NbH2 on an AlGaN2(0001) substrate / ML-r2SCAN with HSE06 band edges (remark: this method failed a lab check) / φBn: 1.9 eV
La5YSi2GeRu3 (space group P4mm) / ML-r²SCAN / ΔEf: -0.7 eV per atom